# Surrogate-model predictions for known or invented materials (not simulated directly)

[ML-HSE06 hybrid DFT] ScOCl (scandium oxychloride) (Pmmn), sulfur substituting for chlorine (remark: further charges may be stable): (-/0) CTL above the VBM = 2.80 eV